Output of a DFT surrogate for real and hypothetical materials:

We ran ML-r2SCAN on SrCaGa (space group I4mm) and found that its ħω_p is 4.0 eV. When HgRb$_2$PaBr$_6$ (space group C2) is calculated with ML-HSE06, the estimated E$_g$ is 2.8 eV. When the interface between CoBi and a-ZrO$_2$ is calculated with ML-r2SCAN (remark: a learned potential made the glass; this method failed a lab check), the metal gate effective work function is 4.4 eV. When fcc Cu(111) deposited on cubic CaS(100) is calculated with ML-r2SCAN+rVV10 (remark: this method failed a lab check), the ideal work of separation is 0.9 J m-2. We ran ML-r2SCAN on Ta with Ti in solid solution (600 K) and found that its free energy of grain boundary segregation is -0.4 eV. When glassy Ge$_{0.64}$Te$_{0.22}$Se$_{0.14}$ is calculated with ML-r2SCAN+rVV10 (remark: a learned potential made the glass), the Young's modulus is 43 GPa. When amorphous Sn58Sb42 oxide is calculated with ML-r2SCAN+rVV10 (remark: a learned potential made the glass), the Young's modulus is 109 GPa. When ZrSc$_4$Zn$_5$(01$\bar{1}$1) (space group P$\bar{3}$) is calculated with ML-r2SCAN, the surface energy per unit area is 1.6 J m-2.